Calculated results with some random noise added

Calculations on a complex of O at an interstitial site and the O interstitial at nearest-neighbour separation in Hf0.5Zr0.5O2 in hafnia's polar orthorhombic form, with Hf and Zr in alternate (001) planes with approximate HSE06 (remark: O_i–O_i(-4) may not be converged) yield a binding energy at E_F = mid-gap of 0.59 eV.

Calculations on a Ba_Hf substitution next to a Nb_Hf substitution in monoclinic HfO2 with approximate HSE06 (remark: the host may rearrange around Ba_Hf–Nb_Hf(+1)) yield a CBM-referenced depth of ε(+1/-1) of 4.24 eV.

With approximate HSE06, we obtain for Hf occupying one Al site as a nearest neighbour of one Hf atom in place of a host Al atom in θ-Al2O3 (remark: the host may rearrange around Hf_Al–Hf_Al(-2)) a reaction energy gain for Hf_Al(-1) + Hf_Al(-1) → Hf_Al–Hf_Al(-2) of 0.49 eV.